# ML estimates for possibly hypothetical materials (not first-principles results)

At the ML-r²SCAN level, YHfAs [P63/mmc] (remark: without LO-TO splitting) shows a highest optical phonon frequency at Γ of 215 1/cm.
According to ML-RPBE, rhombohedral La2BiSe(10-14) [#166] has an E_ads(H) from RPBE of 0.2 eV.
At the ML-r²SCAN level, Y6Pd2SeS3 [P-4m2] shows an intraband plasma frequency of 2.7 eV.
According to an ML model of a dielectric-dependent hybrid + spin-orbit coupling, the junction between β-Al0.75In0.5Ga0.75O3 and β-Ga1.75In0.25O3 on β-Al0.5Ga1.5O3(−201) (remark: this method failed a lab check) has a conduction band step from β-Al0.75In0.5Ga0.75O3 to β-In0.25Ga1.75O3 of -0.2 eV.
At the ML-r²SCAN level, monoclinic Sr2Ag4Si [#11] shows an intraband plasma frequency of 3.1 eV.
According to an ML model of a calculation of effective masses (r²SCAN on HSE06+D3's structure, without spin-orbit coupling), rhombohedral Mg2Sc4SnTe9 [#167] has a ⟨mh*⟩ of 0.5 m₀.
At the ML-r²SCAN level, PrCoC2 [Cc] shows an enthalpy of formation of -0.3 eV atom⁻¹.
At the ML-r²SCAN with HSE06 band edges level, Li replacing Mn in orthorhombic YMnS3 [#31] (remark: further charges may be stable) shows a (0/-) charge transition level above the VBM of 0.1 eV.